Estimates from a network trained on simulations for real and hypothetical materials (not simulated directly):

At the ML-r2SCAN+rVV10 with HSE06 band edges level, the SrGa4(101) (I4/mmm)/BaSiN2(010) (Cmce) contact (remark: this method failed a lab check) shows an E_c − E_F at the interface of 2.38 eV.

At the ML-HSE06 level, amorphous Sb38Se62 (remark: a learned potential made the glass) shows an estimated bandgap energy with band tails omitted of 1.69 eV.

According to ML-r2SCAN+rVV10, AlSiBS (P3m1) (at 300 K) has a κ_lat without phonon-isotope scattering of 76 W/m·K.

According to ML-r2SCAN+rVV10, ThRh2As (Cmcm) has a bulk modulus B of 171 GPa.

At the ML-r2SCAN level, Sc4Se3Te2 (C2/m) shows a bulk modulus B of 56 GPa.

According to ML-r2SCAN+U, monoclinic Na3Sr2UO6 (C2/m) has a hole effective mass of 48 m_0.

According to ML-r2SCAN, orthorhombic Ba5Si2N6 (Cccm) (at a temperature of 300 K) has a κ_lat without phonon-isotope scattering of 1.52 W/m·K.

According to ML-r2SCAN with HSE06 band edges, a ScIn3/β-Ga2O3(-201) Schottky junction (remark: this method failed a lab check) has an E_c − E_F at the interface of -0.20 eV.

At the ML model of a dielectric-dependent hybrid with spin–orbit coupling level, the KNb0.5Sb0.5O3–BaSnO3 heterointerface, pseudomorphic on Sr0.5Pb0.5Hf0.5Sn0.5O3(001) (remark: this method failed a lab check) shows a valence band lineup (first layer measured from the second layer) of 0.30 eV.

According to ML-r2SCAN, arsenic dissolved at low concentration in hexagonal gallium (P6_3/mmc) has a ΔH_sol (elemental solute reference) of 0.44 eV.

At the ML-r2SCAN level, tetragonal calcium sulfate (P4_322) shows a κ_L (avg., isotopically pure, 300 K, r2SCAN-BTE) of 2.84 W/m·K.

At the ML-r2SCAN+rVV10 with HSE06 band edges level, an yttrium vacancy (VY) in monoclinic YIn3Br6 (P2_1/c) (remark: further charges may be stable) shows an E(0/−1) - E_VBM of 0.64 eV.

According to ML-r2SCAN, tetragonal La2Sn3Al5 (P-4m2) has an unscreened plasma frequency of 5.03 eV.

According to ML-r2SCAN, the a-HfO2–Sn3Hf interface (remark: a learned potential made the glass) has a rigid work of separation of 1.06 J/m2.

According to ML-r2SCAN+U, monoclinic TaAsO4 (C2/m) (remark: without LO-TO splitting) has a highest Γ-point phonon frequency of 966 cm⁻¹.

According to ML-r2SCAN+rVV10, orthorhombic manganese aluminum boride (Cmmm) has an E_form of -0.41 eV atom⁻¹.